These calculated values have been blurred a little, so none is exact

formula; space group; system; theory; remark; result
θ-Al2O3; -; interstitial H and Hf substituting for Al on neighbouring sites; approximate HSE06; -; transition level above valence band (-1/-2) 6.66 eV
bixbyite In2O3; -; Al on In's site next to Zn on In's site; approximate HSE06; -; transition level above valence band (0/-1) 0.58 eV
4H-SiC; P63mc; substitutional B on the Si sublattice beside B replacing a Si atom; approximate HSE06; -; 0/-1 ionization level above the VBM 1.19 eV
w-AlN; -; complex of an O atom occupying a N site and the N vacancy; approximate HSE06; O_N–v_N(+4) may not be converged; thermodynamic +4/+2 level above the valence band 0.52 eV